Surrogate-model predictions

According to ML-predicted HSE06, S in place of one C atom beside Pd substituting for C in 4H-SiC (space group P63mc) has a reaction energy gain for Pd_C(+1) + S_C(+2) → Pd_C–S_C(+3) of -0.64 eV.
According to estimated hybrid DFT (HSE06), a pair made of Li in an interstitial position and vanadium in an interstitial position in monoclinic HfO$_{2}$ has a binding energy E$_{b}$ (Li$_{\mathrm{i}}$[-1] + vanadium$_{\mathrm{i}}$[-1] → (Li$_{\mathrm{i}}$–vanadium$_{\mathrm{i}}$)[-2], positive if bound) of 0.53 eV.
According to ML-estimated HSE06, a complex of hafnium on the gallium site and a beryllium atom at an interstitial site in wurtzite GaN has an association energy for Hf_Ga(+1) + Be_i(+2) → Hf_Ga–Be_i(+3) of -0.89 eV.